Formula; Symmetry; Case; Method; Remark; Valence band maximum below the vacuum level [eV]
hexagonal C6N16; P63/m, no. 176; (21-30) facet; ML-r2SCAN+rVV10; -; 6.7
cubic BaLa2Si3O9(TeO3); P213, no. 198; (2 2 1) facet; ML-r²SCAN; -; 5.5
monoclinic Ba2CaSi2O7; Pm, no. 6; (0 1 0) facet; ML-r2SCAN+rVV10; -; 5.1
cubic zinc telluride ZnTe; Pm-3n, no. 223; (1 1 1) facet; ML-r2SCAN+rVV10; -; 5.6
tetragonal calcium manganese molybdenum oxide CaMnMo2O8; I-4m2, no. 119; (0 0 1) facet; ML-r2SCAN+U+rVV10; -; 7.2
monoclinic GdIn2B9O18; C2/c, no. 15; (1 0 -1) facet; ML-r²SCAN; -; 7.0
hexagonal neodymium yttrium indium oxide Nd2YIn3O9; P63cm, no. 185; (10-10) facet; ML-r2SCAN+rVV10; 4f levels left out; 5.5
orthorhombic magnesium zinc selenide MgZn3Se4; Pmn21, no. 31; (1 1 0) facet; ML-r²SCAN; -; 6.2
Ni2SnTa2O9; R-3c; (10-14) surface; ML-r²SCAN; -; 6.6
trigonal magnesium fluoride MgF2; P-3m1, no. 164; (0001) facet; ML-r2SCAN+rVV10; -; 10.0
monoclinic Cs2Li5PaRuO9; C2, no. 5; (0 1 1) facet; ML-r²SCAN; -; 3.4
tetragonal Ga2CS; I-42d, no. 122; (1 1 0) facet; ML-r²SCAN; -; 5.6
orthorhombic calcium nickel oxide CaNi2O3; Cmcm, no. 63; (0 0 1) facet; ML-r²SCAN; -; 3.6
monoclinic P3B22C4; Cm, no. 8; (0 1 0) facet; ML-r²SCAN; -; 5.2
CuVO3; Pnma; (101) surface; ML-r²SCAN; -; 5.6
tetragonal yttrium scandium nitride Y4ScN5; I4/m, no. 87; (3 1 0) facet; ML-GGA-PBEsol; -; 3.3
trigonal lanthanum scandium indium selenide La3ScIn2Se8; P321, no. 150; (0001) facet; ML-r2SCAN+rVV10; -; 5.3
BiBr2F; P21/m; (001) surface; ML-r2SCAN+rVV10; -; 7.6
orthorhombic barium copper tin sulfide BaCu2SnS4; I222, no. 23; (0 3 1) facet; ML-r²SCAN; -; 5.0
orthorhombic lead strontium oxide Pb2SrO3; Pnma, no. 62; (0 0 1) facet; ML-r²SCAN; -; 4.6
rhombohedral Zr6GeI12; R-3, no. 148; (10-11) facet; ML-r²SCAN; -; 4.1
monoclinic barium silver thorium sulfide Ba2Ag2ThS5; C2/m, no. 12; (1 0 -1) facet; ML-r²SCAN; -; 5.2
orthorhombic SiGeO4; Imma, no. 74; (1 0 1) facet; ML-r²SCAN; -; 7.7
triclinic SnBr2I3; P-1, no. 2; (0 1 -1) facet; ML-r2SCAN+rVV10; -; 6.6
monoclinic La2SiO5; P21/c, no. 14; (1 0 0) facet; ML-r²SCAN; -; 5.5
trigonal SnGe2O6; P-31m, no. 162; (10-11) facet; ML-r2SCAN+rVV10; -; 7.9
triclinic yttrium bismuth scandium oxide Y8BiSc7O24; P-1, no. 2; (1 0 0) facet; ML-r²SCAN; -; 5.3
cubic rubidium erbium aluminum fluoride Rb2ErAlF6; Fm-3m, no. 225; (1 1 1) facet; ML-r²SCAN; 4f levels left out; 3.6
BaCs2SnS4; Pbcm; (210) surface; ML-r2SCAN+rVV10; -; 4.6
monoclinic rubidium gallium germanide Rb5GaGe2; P21/m, no. 11; (0 0 1) facet; ML-r²SCAN; -; 1.7
orthorhombic gadolinium tin oxide Gd2SnO5; Cmcm, no. 63; (1 5 1) facet; ML-r²SCAN; -; 5.5
hexagonal barium cadmium arsenide Ba2CdAs2; P-62c, no. 190; (10-12) facet; ML-r²SCAN; -; 2.9